ML estimates for real and hypothetical materials (not simulated directly):

non-crystalline (Al$_{2}$O$_{3}$)$_{0.4}$(SiO$_{2}$)$_{0.571}$(Sc$_{2}$O$_{3}$)$_{0.029}$ / an ML model of a learned potential / volumetric mass density: 2.61 g cm⁻³